# Machine-learning estimates for materials that may not exist

ML-r2SCAN+rVV10 run on YB4(100) [P4/mbm]/LuNbO4(22-1) [C2/c] stack (remark: this method failed a lab check) finished: work of interfacial separation = 1.8 J/m2
ML-r2SCAN+rVV10 run on Ag2O(110) [Pn-3m]/CsPbBr3(110) [Pm-3m] stack (remark: this method failed a lab check) finished: work of interfacial separation = 0.8 J/m2
ML-r2SCAN+rVV10 run on Fm-3m CaF2(111) on P63/mmc Nb4AlC3(0001) (remark: this method failed a lab check) finished: work of interfacial separation = 1.0 J/m2
ML-r2SCAN+rVV10 run on ZrB12(111) [Fm-3m]/AuBr(001) [P42/ncm] stack (remark: this method failed a lab check) finished: work of interfacial separation = 0.4 J/m2
ML-r2SCAN+rVV10 run on P63/mmc CuAlO2(10-10) on P-3m1 HfS2(0001) (remark: this method failed a lab check) finished: work of interfacial separation = 0.4 J/m2
ML-r2SCAN+rVV10 run on Pnnm PtO2(010) on P63mc CdSe(10-10) (remark: this method failed a lab check) finished: work of interfacial separation = 1.2 J/m2
ML-r2SCAN+rVV10 run on P-62m TaN(10-10) on P63/mmc SrIn2P2(0001) (remark: this method failed a lab check) finished: work of interfacial separation = 2.6 J/m2
ML-r2SCAN+rVV10 run on HfSi2(010) [Cmcm]/SiO2(001) [P41212] stack, fit 2 (remark: this method failed a lab check) finished: work of interfacial separation = 2.4 J/m2
ML-r2SCAN+rVV10 run on TaTe2(20-1) [C2/m]/CuInSe2(110) [I-42d] stack (remark: this method failed a lab check) finished: work of interfacial separation = 0.3 J/m2
ML-r2SCAN+rVV10 run on P-3m1 ZrTe2(0001) on Pm-3m BaSnO3(110) (remark: this method failed a lab check) finished: work of interfacial separation = 0.3 J/m2
ML-r2SCAN+rVV10 run on ZnO(10-10) [P63mc]/BiGaO3(100) [Pcca] stack (remark: this method failed a lab check) finished: work of interfacial separation = 1.6 J/m2
ML-r2SCAN+rVV10 run on CaPtO3(010) [Cmcm]/ThZrO4(001) [P21] [ferroelectric hafnia (100)] stack (remark: this method failed a lab check) finished: work of interfacial separation = 1.9 J/m2